Estimates, from a fitted model

# ML-estimated thermal conductivity [W/(m K)]; ML-estimated melting temperature [K]; ML-estimated average atomic volume [Å³]; ML-estimated bulk modulus [GPa]; ML-estimated Young's modulus [GPa]
H$_{2}$ZrTeO$_{6}$ | 4.03 1272 10.5 108 160
Gd0.01Yb0.99VO4 | 4.29 2046 12.9 142 150
Zr2Te7S3 | 1.41 1055 29 29.6 35
K$_{3}$TbAs$_{2}$S$_{8}$ | 1.00 955 27 19.0 25
Al0.8B0.2N | 12.6 2114 9.7 218 340
CsCo$_{2}$Cl$_{5}$ | 0.95 780 26 18.3 23
cerium gallate | 4.44 2050 11.8 175 210
SnBSbSe4 | 0.89 792 26 23.1 30
Y$_{3}$InS$_{6}$ | 1.78 1660 23 75 77
ScBr$_{3}$ | 1.70 1009 30 15.5 26
Ti$_{0.71}$Sc$_{0.29}$N | 41.2 2945 10.0 269 450
CaFPbBiS3 (P4/nmm) | 0.95 1198 23 49.5 65
BaCo2Se4 | 1.27 1209 23 40.6 49
Na$_{2}$Ga$_{4}$HgGe$_{2}$S$_{12}$ | 0.99 1041 23 33.9 44
RhSe$_{0.05}$S$_{1.85}$ | 5.8 1388 15.6 127 130
YF | 5.9 1668 17.7 76 110